Surrogate-model predictions

Compound & Method & Remark & Result \\
\hline
Hf$_{3}$Ge(110) on top of ZnGa$_{2}$S$_{4}$(100) & ML-r²SCAN+rVV10 & this method failed a lab check: work of separation & interface separation energy 2.63 J m⁻² \\
Al(111) on top of CrO$_{2}$(101) & ML-r²SCAN+rVV10 & - & interface separation energy 2.72 J m⁻² \\
diamond-type C(111)/Pt$_{3}$Sn(111) interface & ML-r²SCAN+rVV10 & this method failed its lab check & work of interfacial separation per unit area 1.41 J m⁻² \\
Ti$_{3}$SiC$_{2}$(0001) on top of Re(10$\bar{1}$1) & ML-r²SCAN+rVV10 & - & interface separation energy 5.71 J m⁻² \\
LaZn$_{5}$(10$\bar{1}$0) on top of P(010) & ML-r²SCAN+rVV10 & this method failed a lab check: work of separation & interface separation energy 1.36 J m⁻² \\
P63/mmc Ru(0001) on Fm-3m NaH(100) & ML-r²SCAN+rVV10 & this method failed a lab check: work of separation & interface separation energy 1.32 J m⁻² \\
ZrH$_{2}$(101) on top of Fe$_{3}$Al(110) & ML-r²SCAN+rVV10 & - & interface separation energy 2.86 J m⁻² \\
Pbam Ru5Si3(100) on Pmn21 Cu2ZnSiS4(110) & ML-r²SCAN+rVV10 & this method failed a lab check: work of separation & interface separation energy 1.72 J m⁻² \\